Machine-learning estimates, not calculations

* molybdenite (MoS2) (P63/mmc), complex of a Ti-for-Mo substitution and a Si-for-S substitution: ML-predicted DFT-HSE06 (remark: shallow levels aren't counted) transition level ε(-/0) measured from the VBM 0.42 eV
* cubic C (Fd-3m), complex of Ni at an interstitial site and a substitutional N dopant: estimated DFT-HSE06 (remark: shallow levels aren't counted) transition level ε(+/2+) measured from the VBM 0.36 eV
* HfZrO4 (Pc), In on Hf's site next to Y on Zr's site, an ordered alloy: ML-DFT-HSE06 (remark: shallow levels aren't counted) transition level ε(0/+) measured from the VBM 0.51 eV
* 3C-SiC (F-43m), S on C's site next to vanadium (V, which isn't a vacancy) on C's site: ML-predicted DFT-HSE06 (remark: shallow levels aren't counted) transition level ε(2+/3+) measured from the VBM 1.08 eV
* CaF2 (Fm-3m), I on F's site next to W on Ca's site: ML-predicted DFT-HSE06 (remark: shallow levels aren't counted) transition level ε(-/0) measured from the VBM 7.91 eV
* bixbyite In2O3, complex of a native O interstitial and a missing In atom: ML-estimated DFT-HSE06 (remark: shallow levels aren't counted) transition level ε(3-/-) measured from the VBM 2.53 eV
* orthorhombic HfO2 (Pca21), complex of Mn at an interstitial site and H at an interstitial site: surrogate DFT-HSE06 (remark: shallow levels aren't counted) transition level ε(0/+) measured from the VBM 3.81 eV
* diamond cubic Si, complex of a substitutional Au dopant and a substitutional Al dopant: estimated DFT-HSE06 (remark: shallow levels aren't counted) transition level ε(2-/-) measured from the VBM 1.09 eV
* hexagonal La2O3 (P-3m1), complex of K at an interstitial site and a Mg-for-La substitution: ML-predicted DFT-HSE06 (remark: shallow levels aren't counted) transition level ε(-/0) measured from the VBM 5.3 eV
* h-BN, complex of C at an interstitial site and a Re-for-B substitution: ML-DFT-HSE06 (remark: shallow levels aren't counted) transition level ε(0/+) measured from the VBM 2.51 eV
* β-Ga2O3 (C2/m), Hf on Ga's site next to Mo on Ga's site: estimated DFT-HSE06 (remark: shallow levels aren't counted) transition level ε(2+/3+) measured from the VBM 1.69 eV
* alpha-quartz SiO2 (P3221), complex of a P-for-Si substitution and a Nb-for-Si substitution: ML-estimated DFT-HSE06 (remark: shallow levels aren't counted) transition level ε(-/0) measured from the VBM 6.37 eV